{"formula": "Zr2AuAl5", "sg": "Pbam", "xc": "ML-r2SCAN meta-GGA", "interband imaginary permittivity ε″ at 1.5 eV": 17}
{"formula": "AgHfZn₁₁", "sg": "#12", "xc": "ML-r2SCAN meta-GGA", "interband imaginary permittivity ε″ at 1.5 eV": 28}